Provenance: each value below was estimated by a machine-learned model emulating the named method, and none was calculated or measured. Some random noise has been added.

The ML-predicted HSE06 value of the neutral-pair binding energy (positive when the pair is more stable than its separate neutral parts) for Nb at an interstitial site with an interstitial Au atom as its nearest neighbour in Cu2O is 1.9 eV.
What does ML-predicted HSE06 give for the pair binding energy (energy of the isolated neutral defects minus that of the neutral pair) of Be at a site normally held by Ga paired with the Ta_i defect at nearest-neighbour distance in wurtzite GaN? 5.2 eV.
Method: ML-predicted HSE06; property: binding energy (separated minus paired, all defects neutral); structure: a defect pair in monolayer WSe2 with the V_Se defect next to Cl at a site normally held by Se; value: about 1.0 eV.
Applied to the Cl_O substitutional defect paired with the Ni_i defect at nearest-neighbour distance in TiO2 (P42/mnm), ML-predicted HSE06 gives the neutral-state binding energy as -0.3 eV.
Within the ML-predicted HSE06 approximation, the neutral-pair binding energy for Zn occupying one Ge site adjacent to Nb at an interstitial site in GeO2 (P3121) takes the value 7.9 eV.
The ML-predicted HSE06 result for the binding energy of the Ni interstitial taken up by a single Mg vacancy in MgO (remark: all defects neutral) is 7.55 eV.
The ML-predicted HSE06 neutral binding energy (referenced to the two isolated neutral defects, positive if pairing is favoured) for wurtzite GaN containing interstitial Zr and one Sb atom in place of a host N atom as nearest neighbours is 0.5 eV.
Entry for a single Ga atom replacing B next to the N vacancy in bulk hexagonal BN (remark: all defects neutral): ML-predicted HSE06 pair binding energy = about 4.1 eV.
